Surrogate-model predictions for real and hypothetical materials (not first-principles results):

With ML-DFT-r2SCAN, we obtain for Sc₅AsTe₅ (space group C2/m) a bare plasma frequency ωpl of 2.9 eV.
With ML-r2SCAN+rVV10, we obtain for an YNiSb(100)/CaF₂(111) junction (remark: this method failed a lab check) a W_sep of 0.7 J m⁻².
With ML-DFT-r2SCAN, we obtain for the (010) surface of GdNbTi4 (space group Cm) a vacuum work function of 3.8 eV.
Calculations on Lu₂O₂Te (space group C2/c) with ML-DFT-r2SCAN yield an estimated band-gap energy of 1.9 eV.
Calculations on Cu₅InTe₄ (space group P4/mmm) with ML-r2SCAN+rVV10 yield an estimated band-gap energy of 0.0 eV.
Calculations on Ta₁₀TeSe₃ (space group P4mm) with ML-PBEsol + spin-orbit coupling yield an electrical resistivity at 300 K of 68 uOhm cm.
With ML-HSE06 + spin-orbit coupling, we obtain for the CdSe₀.₃₁₂₅Te₀.₆₈₇₅–In₀.₂₅Al₀.₂₅Ga₀.₅As₀.₃₁₂₅Sb₀.₆₈₇₅ heterointerface (substrate: GaSb(001)) (remark: this method failed a lab check) a conduction band lineup (In₀.₂₅Al₀.₂₅Ga₀.₅As₀.₃₁₂₅Sb₀.₆₈₇₅ measured from CdSe₀.₃₁₂₅Te₀.₆₈₇₅) of 0.1 eV.
With ML-r2SCAN+rVV10, we obtain for Hg2Zn2TeS3 (space group C2) a κL (avg., isotopically pure, 300 K, r2SCAN-BTE) of 0.8 W/(m K).